Formula	Method	Remark	Predicted Tauc bandgap E$_g$ [eV]
a-SiTaAlO$_x$N$_y$ (Si:Ta:Al = 50:38:12, O:N = 84:16)	ML-r²SCAN with HSE06's shift	a learned potential made the glass; this method failed a lab check	4.2
a-Pb$_{0.26}$Si$_{0.04}$Se$_{0.64}$S$_{0.06}$	ML-r²SCAN with HSE06's shift	a learned potential made the glass; this method failed a lab check	1.2
a-Ba$_{0.62}$As$_{0.08}$Se$_{0.3}$	ML-r²SCAN with HSE06's shift	a learned potential made the glass; this method failed a lab check	2.0
amorphous Si72Ni28 oxynitride with 65% N	ML-r²SCAN with HSE06's shift	a learned potential made the glass; this method failed a lab check	3.8